SrLa₂Co₄Si₃B₁₈ [I4/mmm] by ML-DFT-r2SCAN -> formation enthalpy -0.4 eV atom⁻¹
tetragonal Ba₂Nb₅O₉ (001)/high-temperature BaGeO₃ (001) Schottky contact by ML-r2SCAN+rVV10 with HSE06 band edges (remark: this method failed a lab check) -> Schottky barrier to the conduction band 0.6 eV